# Neural-network predictions for known or invented materials

- calcium molybdenum oxide (CaMoO4) (I4_1/a, No. 88): ML-r2SCAN (remark: without LO-TO splitting) maximum zone-center phonon frequency (no LO-TO splitting) 913 1/cm
- PdCu/InGaP2(001): ML-r2SCAN interfacial energy σ -0.14 J/m²